ML-r²SCAN predicts that monoclinic LaPt2Zn3 (space group No. 12) has a real part of the dielectric function at 633 nm of -10.

ML-r²SCAN gives CaPd4 (space group I4/m) an imaginary part of the relative permittivity at 633 nm of 20.

ML-r²SCAN predicts that triclinic Cs2Bi(ClO4)5 (space group No. 2) has an effective hole mass for density of states calculations of 21 m_e.

ML-r2SCAN+rVV10 gives a film of neodymium scandate (100) on magnesium silicon nitride (100) an interface dipole Δ of -0.8 eV.